Calculated results with some random noise added

F on O's site next to interstitial F in InGaZnO4 in P2/m (an ordered alloy) was studied in approximate HSE06 (remark: F_i can rearrange into a lower defect), where its equilibrium binding energy at mid-gap equals 0.91 eV.
Within approximate HSE06, S in place of one P atom paired with Sn in place of one In atom in zinc-blende InP is found to have an energy lowering upon pairing, S_P(+1) + Sn_In(+1) → S_P–Sn_In(+2) of -0.21 eV.
Within approximate HSE06, cadmium replacing a gallium atom beside cadmium on the gallium site in wurtzite GaN is found to have a binding energy of the complex formed via Cd_Ga(-1) + Cd_Ga(0) → Cd_Ga–Cd_Ga(-1) of 0.17 eV.
Within approximate HSE06, the W_Hf substitutional defect immediately neighbouring one N atom in place of a host O atom in Hf0.5Zr0.5O2 in hafnia's polar orthorhombic form, with Hf and Zr in alternate (001) planes (remark: some electrons of N_O–W_Hf(-4) may be the host's own; some electrons of W_Hf(-3) may be the host's own; a level of N_O–W_Hf may be missing) is found to have a pair binding energy (N_O(-1) + W_Hf(-3) → N_O–W_Hf(-4)) of -0.15 eV.
The F_O-Ga_Zr pair in monoclinic ZrO2 in P21/c was studied in approximate HSE06 (remark: the host may rearrange around F_O–Ga_Zr(+2); the host may rearrange around Ga_Zr(+1)), where its fixed-charge binding energy for F_O(+1) + Ga_Zr(+1) → F_O–Ga_Zr(+2) equals 0.06 eV.
Within approximate HSE06, titanium in place of one magnesium atom next to a hydrogen atom at an interstitial site in rock-salt MgO is found to have a thermodynamic 0/-1 level above the valence band of 6.2 eV.
Within approximate HSE06, B at a Ge site next to N replacing a Ge atom in Ge-I is found to have a binding energy (positive if they attract) (between neutral defects) of 0.13 eV.
Cr on the Ta site paired with a Ta vacancy in bcc Ta was studied in approximate r2SCAN, where its migration barrier (in all three dimensions) equals 1.07 eV.